crystal	symmetry	method	intensity of the strongest infrared line [km/mol]
(PH4)Cl·3HF	No. 146	ML-r²SCAN+rVV10 and r²SCAN	4500
CsTmW2O8	No. 15	ML-r²SCAN and HSE06	2137
Sr2CdBiAs	No. 46	ML-r²SCAN+rVV10 and r²SCAN	265
La2InTaO7	Imma	ML-DFT-r2SCAN	1856
YAs2O6	No. 12	ML-r²SCAN+U and HSE06	1626
Sr2CrSbO6	No. 225	ML-r²SCAN+U and HSE06	3586
BaCaMgSb2	No. 36	ML-r²SCAN+rVV10 and r²SCAN	289
C10H12O14In2	P-1	ML-r²SCAN+rVV10 and r²SCAN	4309